Estimates, from a fitted model

Each compound, then its ML-estimated κ_L [W/(m K)]
GeBi4S7 = 0.8
Ce0.95Pr0.05Sb = 3.6
BaMn0.1NiAs2Ru0.9 = 3.6
CrZn (space group Fm-3m) = 14
MgTi(RuSb)2 = 3.0
Hf1.46Mo0.54As = 10
MgSb2Sn = 4.9
TaAlSn (space group F-43m) = 4.9
Pb0.3Ba0.7S = 0.9
Si2AsAl = 52
CuGeTe3 (space group R-3) = 1.7
Ba2CaOsN6 = 3.2
OsP0.8B1.2 = 21
Ba5Si2P6 = 1.2
Ca(HgSb)2 = 0.8
Rb4BeP2 = 0.8
YbMg2SbBi = 2.5
Bi2SF = 1.1
LuNiP = 6.9
YCo4Cu = 7.2
ErSbN = 4.9
Ce0.91Ir2Ru2Sn11.97 = 1.4
YbMg2N2 = 10
Cs6Ca3Ga2Sb6 = 0.60